Estimates for ideal, clean interfaces

Within ML-predicted r²SCAN+rVV10, a cubic LaB<sub>6</sub>(111)/rhombohedral Ti<sub>5</sub>Al<sub>2</sub>C<sub>3</sub>(0001) stack is found to have a work of interfacial separation of 3.56 J m-2.

a cubic ErMg(100)/hexagonal Ru<sub>7</sub>B<sub>3</sub>(0001) stack was studied in ML-predicted r²SCAN+rVV10, where its work of interfacial separation equals 4.33 J m-2.

Within ML-predicted r²SCAN+rVV10, a cubic Cu<sub>15</sub>Si<sub>4</sub>(110)/cubic HoAuSn(110) stack (remark: this method failed a lab check: work of separation) is found to have a work of interfacial separation of 2.5 J m-2.

a hexagonal TaS<sub>2</sub>(0001)/hexagonal Zr<sub>3</sub>Al<sub>3</sub>C<sub>5</sub>(0001) stack was studied in ML-predicted r²SCAN+rVV10, where its work of interfacial separation equals 2.97 J m-2.

Within ML-predicted r²SCAN+rVV10, Cd(0001) in contact with TiO<sub>2</sub>(101) (rutile structure) (remark: this method failed a lab check: a work of adhesion's change between two substrates) is found to have a work of separation (WoS) of 0.58 J m-2.

Fd-3m ZrMo2(100) on P21/m ZrTe3(001) was studied in ML-predicted r²SCAN+rVV10, where its work of interfacial separation equals 2.51 J m-2.

a cubic Co(111)/hexagonal Ru(10-10) stack was studied in ML-predicted r²SCAN+rVV10, where its work of interfacial separation equals 4.58 J m-2.

Ca(111) in contact with Ta-terminated TaN(10−11) (tungsten carbide structure) was studied in ML-predicted r²SCAN+rVV10 (remark: this method has passed no lab check, and failed one on pairs that react), where its work of separation (WoS) equals 2.28 J m-2.

a hexagonal Ru(0001)/cubic SmRh(111) stack was studied in ML-predicted r²SCAN+rVV10, where its work of interfacial separation equals 3.67 J m-2.

Within ML-predicted r²SCAN+rVV10, a hexagonal Re(10-11)/cubic CoSi<sub>2</sub>(111) stack is found to have a work of interfacial separation of 4.69 J m-2.

a cubic Cu(100)/tetragonal Zr<sub>2</sub>Ni(211) stack was studied in ML-predicted r²SCAN+rVV10, where its work of interfacial separation equals 3.58 J m-2.

Within ML-predicted r²SCAN+rVV10, a monoclinic Gd<sub>3</sub>BiO<sub>3</sub>(001)/cubic MgO(100) stack is found to have a work of interfacial separation of 0.59 J m-2.

P6/mmm AlB2(10-11) on P6/mmm NbB2(0001) was studied in ML-predicted r²SCAN+rVV10, where its work of interfacial separation equals 4.67 J m-2.

a hexagonal MgB<sub>2</sub>(10-11)/cubic NaI(110) stack was studied in ML-predicted r²SCAN+rVV10 (remark: this method failed a lab check: work of separation), where its work of interfacial separation equals 0.48 J m-2.

Within ML-predicted r²SCAN+rVV10, Im-3m V(110) on Fd-3m C(111) (remark: this method failed a lab check: work of separation) is found to have a work of interfacial separation of 6.39 J m-2.

Pnma IrSi(101) on P4/mmm MnAl(001) was studied in ML-predicted r²SCAN+rVV10, where its work of interfacial separation equals 3.66 J m-2.

Within ML-predicted r²SCAN+rVV10, a hexagonal CoSn(10-10)/trigonal Sc<sub>2</sub>C(0001) stack is found to have a work of interfacial separation of 2.94 J m-2.

Within ML-predicted r²SCAN+rVV10, C2/m Sc2Si2O7(010) on P63/mmc LiO(10-10) is found to have a work of interfacial separation of 1.07 J m-2.

a hexagonal CrSb(10-10)/tetragonal MnIr(110) stack was studied in ML-predicted r²SCAN+rVV10, where its work of interfacial separation equals 2.9 J m-2.

a cubic Cu(111)/orthorhombic AgCuS(001) stack was studied in ML-predicted r²SCAN+rVV10 (remark: this method failed a lab check: work of separation), where its work of interfacial separation equals 2.13 J m-2.

a hexagonal LaZn<sub>5</sub>(10-10)/orthorhombic Y<sub>3</sub>Ge<sub>5</sub>(010) stack was studied in ML-predicted r²SCAN+rVV10, where its work of interfacial separation equals 1.96 J m-2.

a cubic SmRh(110)/rhombohedral As(0001) stack was studied in ML-predicted r²SCAN+rVV10, where its work of interfacial separation equals 1.73 J m-2.

a cubic TbHg(110)/tetragonal CuAlTe<sub>2</sub>(110) stack was studied in ML-predicted r²SCAN+rVV10 (remark: this method failed a lab check: work of separation), where its work of interfacial separation equals 1.39 J m-2.

C2/m TaSb2(001) on I-42d CaGeN2(110) was studied in ML-predicted r²SCAN+rVV10 (remark: this method failed a lab check: work of separation), where its work of interfacial separation equals 2.4 J m-2.